Surrogate-model predictions for known or invented materials (not simulated directly).

## Sr3Sc2WO9 (P-3)
ML-r2SCAN + SOC results
band gap E<sub>g</sub> including spin-orbit coupling (r2SCAN): 3.06 eV